1. amorphous SiO2/HfO2 with an oxide layer of 75% Ce and 25% Ti: ML-r2SCAN meta-GGA (remark: a learned potential made the glass; this method failed a lab check; the HfO2 is largely crystalline) V$_{th}$ shift -0.449 V
2. Y3Sc2Ga3O12 [Ia-3d]: ML-r2SCAN meta-GGA (remark: without LO-TO splitting) highest Γ-point phonon frequency 742 cm-1
3. Mg0.0625Cd0.0625Zn0.875O/Mg0.25Cd0.0625Zn0.6875O on GaN(0001): ML-HSE06+SOC (remark: this method failed a lab check) ΔE$_v$ (first layer relative to the second layer) 0.18 eV
4. C2/c Nb2O5(001) on P213 ZrOS(110): ML-r2SCAN+rVV10 with HSE06 band edges ΔE$_v$ (film relative to the substrate) -2.02 eV